Surrogate-model predictions

ML-estimated r2SCAN+rVV10 gives Ca3SiO(100) [Pnma] with a ZrMo2(110) [Fd-3m] overlayer (remark: this method failed a lab check: work of separation) an interfacial work of separation of 1.66 J m⁻².